Cu12As4S13 [I-43m], (110) surface by ML-RPBE -> adsorption energy of O by RPBE 1.51 eV
(101)-oriented CoSnGe2Ir2 surface [Pnma] by ML-r2SCAN meta-GGA -> work function 4.68 eV
Ba2Ti2HF [Cmmm], (021) surface by ML-r2SCAN meta-GGA -> surface energy 0.53 J/m2
(211)-oriented Mg4Zr2Al5Zn5 surface [Aea2] by ML-RPBE -> adsorption energy of H by RPBE -0.50 eV
Sc2In2As2O9 [Pbam] by ML-r2SCAN meta-GGA -> bulk modulus 98 GPa
R-3m GaGeTe(0001) with an I4/mcm Pt3Ge(112) overlayer by ML-r²SCAN+rVV10 (remark: this method failed a lab check) -> work of separation 0.86 J/m²
amorphous Au36Ge19Te27Se18 (at.%) by ML-r²SCAN+rVV10 (remark: a learned potential made the glass) -> density 8.62 g/cm³
Cmmm Nb5B6(010) on P-3m1 Ge2Sb2Te5(0001) by ML-r²SCAN+rVV10 with HSE06 band edges (remark: this method failed a lab check) -> electron barrier 0.01 eV
AgCa2BS4 [I-42m] by ML-r²SCAN+rVV10 -> formation energy -1.32 eV/atom
(001)-oriented Sm2Zr5ZnSiRu surface [C2/m] by ML-r2SCAN meta-GGA -> surface energy 1.39 J/m2
amorphous Al85Hf15 oxynitride with 17% N by ML-r²SCAN with HSE06's shift (remark: a learned potential made the glass; this method failed a lab check) -> estimated Tauc gap 4.87 eV
(010)-oriented orthorhombic rubidium molybdate surface [Pnma], from the bulk band edges by ML-r2SCAN meta-GGA -> ionization energy 7.02 eV